Properties predicted by machine learning for possibly hypothetical materials (not calculations)

ML-HSE06 with spin–orbit coupling run on ZnS0.3125Se0.6875/In0.25Ga0.75As on Al0.9375Ga0.0625Sb(001) (remark: this method failed a lab check) finished: valence band discontinuity ΔE_v (positive if higher in the first layer) = -0.82 eV
an ML model of a dielectric-dependent hybrid with spin–orbit coupling run on PbSnO3/YInO3 on SrTiO3(001) (remark: this method failed a lab check) finished: valence band discontinuity ΔE_v (positive if higher in the first layer) = 0.42 eV
ML-r2SCAN with HSE06's shift run on non-crystalline Si39.3Zr2.5O7.6N50.7 (remark: a learned potential made the glass; this method failed a lab check) finished: predicted optical band gap (Tauc) = 3.70 eV
ML-r2SCAN+rVV10 run on Ge10H8Ag3ClN2O4S2 (space group C2/c, monoclinic) finished: hole effective mass = 2.01 m_0
ML-r2SCAN run on SnHf3 (space group R-3c, rhombohedral), (11-23)-oriented surface finished: vacuum work function = 3.99 eV
ML-r2SCAN run on interface between Al3Cu and HfO2 (remark: a learned potential made the glass; this method failed a lab check) finished: effective work function (EWF) = 3.44 eV
ML-r2SCAN run on Y3PS3 (space group R3c, rhombohedral) finished: electronic dielectric constant = 8.9
ML-r2SCAN+rVV10 run on PdTe bilayer (remark: this method failed a lab check) finished: W_sep = 0.761 J/m2
ML-HSE06 with spin–orbit coupling run on AlP/InAs0.25P0.4375Sb0.3125 on GaSb(001) (remark: this method failed a lab check) finished: valence band discontinuity ΔE_v (positive if higher in the first layer) = -0.58 eV
ML-r2SCAN+U run on magnesium cobaltite (space group R3m, rhombohedral) (remark: without LO-TO splitting) finished: highest-frequency Γ mode without LO–TO splitting = 701 cm^-1
ML-r2SCAN+rVV10 run on monolayer ZrNCl on PdBi2 finished: unrelaxed work of separation W_sep = 0.29 J/m2
ML-r2SCAN+rVV10 run on non-crystalline antimony-selenium-sulfur (37 at.% Sb, 52 at.% Se and 11 at.% S) (remark: a learned potential made the glass) finished: per-atom formation energy = -0.17 eV/atom